Surrogate-model predictions

formula; functional; remark; work of separation [J/m²]
hexagonal vanadium diboride (10-11) on hexagonal beryllium oxide (10-10); estimated r2SCAN+rVV10; this method failed a lab check: work of separation; 0.78
P63mc ZnS(0001)A [4H polytype] on R-3 SbI3(0001); estimated r2SCAN+rVV10; -; 0.51
hexagonal Y5Ge3(10-10) on tetragonal titanium diantimonide (101); estimated r2SCAN+rVV10; -; 2.54
R-3c LaAlO3(11-20) on Fd-3m Si(110); estimated r2SCAN+rVV10; -; 1.97
P63/mmc Os(0001) on P63/mmc LiO(0001); estimated r2SCAN+rVV10; this method failed a lab check: work of separation; 1.09
tetragonal Ta3B2(100) on tetragonal bismuth oxyselenide (103); estimated r2SCAN+rVV10; this method failed a lab check: work of separation; 2.54
tetragonal tungsten disilicide (110) on tetragonal barium titanate (210); estimated r2SCAN+rVV10; this method failed a lab check: work of separation; 1.75
cubic Laves phase ZrW2(110) on cubic strontium titanate (110); estimated r2SCAN+rVV10; this method failed a lab check: work of separation; 2.64
cubic mercuric fluoride (110) on cubic K2Pt(110); estimated r2SCAN+rVV10; -; 1.78
Fm-3m Li2Se(110) on P-62m NaO(10-10); estimated r2SCAN+rVV10; -; 1.26
B32 LiGa(100) on cubic silver chloride (100); estimated r2SCAN+rVV10; this method failed a lab check: work of separation; 1.23
Pm-3m YMg(110) on Fm-3m HfN(100); estimated r2SCAN+rVV10; -; 2.3
trigonal platinum diselenide (0001) on trigonal erbium oxyselenide (0001); estimated r2SCAN+rVV10; this method failed a lab check: work of separation; 0.56
α-Al(110) on A15 Nb3Te(100); estimated r2SCAN+rVV10; -; 3.21
cubic gallium phosphide (100) on tetragonal AgLaOS(102); estimated r2SCAN+rVV10; -; 1.07
titanium aluminide (101)/tin dioxide (101) interface; estimated r2SCAN+rVV10; this method failed a lab check: a work of adhesion's change between two substrates; 4.56
hexagonal LaZn5(11-21) on orthorhombic Ti9Se2(010); estimated r2SCAN+rVV10; -; 2.26
hexagonal lanthanum(0001) on bct protactinium(110); estimated r2SCAN+rVV10; -; 2.52
D8m pentavanadium trisilicide (101) on tetragonal MnIr(101); estimated r2SCAN+rVV10; -; 4.19
orthorhombic Fe3Al2Si4(001) on face-centered cubic platinum(111); estimated r2SCAN+rVV10; -; 4.76
cubic ZrIr3(111) on orthorhombic aluminum titanate (010); estimated r2SCAN+rVV10; this method failed a lab check: work of separation; 1.53
cubic YPd3(111) on tetragonal TaRu(101); estimated r2SCAN+rVV10; -; 3.67
Cmcm HfTe5(021) on P63/mmc Ti2GaN(0001); estimated r2SCAN+rVV10; -; 2.47
tetragonal tungsten disilicide (001) on CaF2-type nickel disilicide (110); estimated r2SCAN+rVV10; -; 2.44